Q: What does ML-r²SCAN give for a (001)-oriented surface of orthorhombic Sb$_3$As$_2$PO$_{15}$ (Pnma) (from the bulk band edges)?
A: The IP is 9.06 eV.

Task: estimate the ML-r2SCAN+rVV10 result for a (010)-oriented surface of triclinic P$_{28}$H$_{22}$CuN$_8$O$_6$ (P-1) (from the bulk band edges).
Answer: IP 5.28 eV